Estimated by a model fitted to DFT

[surrogate r2SCAN+rVV10] Ce(111) coating on ruthenium diboride-structured OsB₂(210) (remark: this method has passed no lab check, and failed one on pairs that react): W_sep = 3.8 J/m²
[surrogate r2SCAN+rVV10] P6/mmm NbAu2(10-11) on Pnma Co2Si(101): W_sep = 3.7 J/m²
[surrogate r2SCAN+rVV10] monoclinic ZrS₃(001) grown on orthorhombic In₄Te₃(010): W_sep = 0.2 J/m²
[surrogate r2SCAN+rVV10] Cmcm TlI(111) on P-3m1 BaMg2P2(10-11): W_sep = 0.4 J/m²
[surrogate r2SCAN+rVV10] B2 YAg(100) grown on cubic AgBr(100) (remark: this method failed a lab check: work of separation): W_sep = 2.1 J/m²
[surrogate r2SCAN+rVV10] P63/mmc TiSe(10-10) on P213 RhSi(100): W_sep = 1.5 J/m²
[surrogate r2SCAN+rVV10] hexagonal Zr(0001) grown on C15 ScNi₂(110): W_sep = 4.1 J/m²
[surrogate r2SCAN+rVV10] F-43m ZnTe(100) on P4/nmm BaHCl(001): W_sep = 0.4 J/m²
[surrogate r2SCAN+rVV10] Pm-3m ZrIr3(100) on I4/m Ba2CaWO6(110) (remark: this method failed a lab check: work of separation): W_sep = 1.7 J/m²
[surrogate r2SCAN+rVV10] Sn(100) coating on cuprite-structured Cu₂O(111) (remark: this method failed a lab check: a work of adhesion's change between two substrates): W_sep = 1.3 J/m²
[surrogate r2SCAN+rVV10] orthorhombic RuAs₂(101) grown on zinc-blende ZnTe(110): W_sep = 0.9 J/m²
[surrogate r2SCAN+rVV10] I4/mmm SrO2(001) on Pm-3m KTaO3(100): W_sep = 0.4 J/m²
[surrogate r2SCAN+rVV10] hexagonal Re(101̄1) grown on cubic MgPd(110): W_sep = 3.7 J/m²
[surrogate r2SCAN+rVV10] In(101) coating on Zr-terminated orthorhombic perovskite-structured SrZrO₃(101) (remark: this method failed a lab check: a work of adhesion's change between two substrates): W_sep = 0.7 J/m²
[surrogate r2SCAN+rVV10] C2/m Sr2Ru3O10(100) on P63/mmc Zr3Al3C5(0001): W_sep = 3.2 J/m²
[surrogate r2SCAN+rVV10] tetragonal MoSi₂(001) grown on rhombohedral CdCl₂(0001) (remark: this method failed a lab check: work of separation): W_sep = 0.3 J/m²
[surrogate r2SCAN+rVV10] fcc Cu(100) grown on tetragonal Ga₂AsP(001) [zincblende (100)] (remark: this method failed a lab check: work of separation): W_sep = 2 J/m²
[surrogate r2SCAN+rVV10] orthorhombic Pd₇Se₄(100) grown on rhombohedral Ti₂O₃(011̄2): W_sep = 1.9 J/m²
[surrogate r2SCAN+rVV10] fcc Al(110) grown on hexagonal Si₃N₄(101̄0) (remark: this method failed a lab check: work of separation): W_sep = 2.8 J/m²
[surrogate r2SCAN+rVV10] Pm-3n Nb3Pt(111) on Fm-3m Cs2PtCl6(111) (remark: this method failed a lab check: work of separation): W_sep = 1.7 J/m²
[surrogate r2SCAN+rVV10] hexagonal MoC(101̄0) grown on tetragonal Ag₄SiO₄(111) (remark: this method failed a lab check: work of separation): W_sep = 1.5 J/m²
[surrogate r2SCAN+rVV10] Pnma SrH2(100) on I4/mmm KrF2(101): W_sep = 5.2 J/m²
[surrogate r2SCAN+rVV10] Pmmn RuB2(001) on P3121 Te(10-10) (remark: this method failed a lab check: work of separation): W_sep = 2.1 J/m²
[surrogate r2SCAN+rVV10] Pt₃Sn(111) coating on scheelite-structured LiYF₄(112) (remark: this method failed a lab check: a work of adhesion's change between two substrates): W_sep = 0.4 J/m²